Estimates, from a fitted model

Here we consider ThHf2F12, which has an ML-estimated volume per atom of 14.5 Å³. Here we consider Th₂V₃Pt₇, which has an ML-estimated volume per atom of 17.2 Å³.